Mo(110) on top of CdSnP2(100) by ML-r2SCAN+rVV10 with HSE06 band edges (remark: this method failed a lab check) → electron barrier 0.5 eV
Fm-3m ThGe(100) on P2/c YTaO4(11-1), fit 2 by ML-r2SCAN+rVV10 with HSE06 band edges (remark: this method failed a lab check) → electron barrier 1.1 eV
Mo(110) on top of Ag3PS4(100) by ML-r2SCAN+rVV10 with HSE06 band edges (remark: this method failed a lab check) → electron barrier 1.2 eV
NbRh3(111) on top of MgO2H2(0001) by ML-r2SCAN+rVV10 with HSE06 band edges (remark: this method failed a lab check) → electron barrier 3.6 eV
Au(110) on top of ZrS3(001) by ML-r2SCAN+rVV10 with HSE06 band edges (remark: this method failed a lab check) → electron barrier 0.2 eV
HfSi2(010) on top of Y2Si2O7(010) by ML-r2SCAN+rVV10 with HSE06 band edges (remark: this method failed a lab check) → electron barrier 1.9 eV
Ti(10-10) on top of ZnGa2O4(110) by ML-r2SCAN+rVV10 with HSE06 band edges (remark: this method failed a lab check) → electron barrier 0.3 eV
PdGe(011) on top of NaF(100) by ML-r2SCAN+rVV10 with HSE06 band edges (remark: this method failed a lab check) → electron barrier 4.0 eV
Fm-3m Au(100) on Pm-3m SrTiO3(110) by ML-r2SCAN+rVV10 with HSE06 band edges (remark: this method failed a lab check) → electron barrier 0.5 eV
NdHg(100) on top of LaSb5O12(10-11) by ML-r2SCAN+rVV10 with HSE06 band edges (remark: this method failed a lab check; 4f levels left out) → electron barrier 0.6 eV
In(101) on top of SrTa4O11(10-12) by ML-r2SCAN+rVV10 with HSE06 band edges (remark: this method failed a lab check) → electron barrier 1.2 eV
HfSi2(010) on top of Ba2TiO4(010) by ML-r2SCAN+rVV10 with HSE06 band edges (remark: this method failed a lab check) → electron barrier 2.1 eV